# Output of a DFT surrogate for materials that may not exist

Q: What does ML-r2SCAN+rVV10 give for amorphous La52Si48 oxide (remark: a learned potential made the glass)?
A: The formation energy per atom is -3.46 eV per atom.